Approximate values from a learned model

Within ML-r2SCAN meta-GGA, UO (P6₃/mmc) is found to have a largest principal plasma frequency of 3.50 eV.
Within ML-r2SCAN meta-GGA, MgMnB₄ (Pbam) is found to have a reflectivity for light of wavelength 450 nm of 43.7 %.